Learned estimates of DFT results (not first-principles results):

ML-HSE06 run on Mg4GaAl5S12 in P3m1 finished: enthalpy of formation = -1.27 eV atom⁻¹
ML-r2SCAN run on tetragonal Ca2Co4In3Sb in P-4m2 finished: enthalpy of formation = -0.12 eV atom⁻¹
ML-r2SCAN run on trigonal Mg2Ti9N10 in P-3m1 finished: enthalpy of formation = -1.81 eV atom⁻¹
ML-r2SCAN run on rhombohedral Ba2Sr2CoNiBi2O12 in R-3m finished: enthalpy of formation = -1.93 eV atom⁻¹
ML-HSE06 run on rhombohedral Li4Cu(O2)3 in R3c finished: enthalpy of formation = -1.08 eV atom⁻¹
ML-r2SCAN+rVV10 run on tetragonal LiGa2BSe4 in I-4 finished: enthalpy of formation = -0.63 eV atom⁻¹
ML-r2SCANh run on MgCdHg2S4 in Cm finished: enthalpy of formation = -0.76 eV atom⁻¹
ML-r2SCAN run on orthorhombic Ti5NMn4 in Pmmm finished: enthalpy of formation = -0.46 eV atom⁻¹
ML-r2SCAN+rVV10 run on monoclinic CaGeSe2 in P21/m finished: enthalpy of formation = -1.24 eV atom⁻¹
ML-r2SCAN+rVV10 run on triclinic C4H10I3NZr in P-1 finished: enthalpy of formation = -0.38 eV atom⁻¹
ML-r2SCAN run on tetragonal Tb2Re3Ga5 in P4/mnc finished: enthalpy of formation = -0.40 eV atom⁻¹
ML-r2SCAN+U run on BaYMn2O6 in C2/m finished: enthalpy of formation = -2.76 eV atom⁻¹
ML-r2SCAN+rVV10 run on tetragonal Dy4GaS3 in I4/mmm finished: enthalpy of formation = -1.96 eV atom⁻¹
ML-HSEsol run on monoclinic In15Ga16Si12As35 in P21/c finished: enthalpy of formation = -0.25 eV atom⁻¹
ML-rev-vdW-DF2 run on Al2Sn2S5 in P-3m1 finished: enthalpy of formation = -0.74 eV atom⁻¹
ML-r2SCAN run on K2CaThO4 in P2/m finished: enthalpy of formation = -2.90 eV atom⁻¹